Surrogate-model predictions

zinc-blende SiGe (F-43m), vacancy of Si next to interstitial C, an ordered alloy; ML-estimated HSE06 (remark: shallow levels aren't counted); (0/-1) charge transition level below the CBM: 0.53 eV
α-Al2O3 (R-3c), vacancy-cobalt pair (V_O–Co_i); ML-estimated HSE06 (remark: shallow levels aren't counted); (0/-1) charge transition level below the CBM: 1.31 eV